Surrogate-model predictions

formula  theory  remark  work of separation [J/m^2]
TiSe$_2$ (0001) on a Pt (100) substrate  ML-predicted r²SCAN+rVV10  -  1.62
Ar (110) on an InP (110) substrate  ML-predicted r²SCAN+rVV10  -  0.14
I4/mcm Ir3Si(101) on P63mc ZnO(10-10)  ML-predicted r²SCAN+rVV10  this method failed a lab check: work of separation  1.97
NiAl (111) on an InBi (001) substrate  ML-predicted r²SCAN+rVV10  -  2.14
Y$_2$SiO$_5$ (10-1) on a BaS (100) substrate  ML-predicted r²SCAN+rVV10  -  1.17
IrGe (001) on a CrB$_4$ (101) substrate  ML-predicted r²SCAN+rVV10  -  2.82
MgTiO$_3$ (10-14) on a cubic GeTe (110) substrate  ML-predicted r²SCAN+rVV10  -  0.55
P6/mmm TaB2(0001) on Fm-3m Li3Sb(111)  ML-predicted r²SCAN+rVV10  this method failed a lab check: work of separation  1.6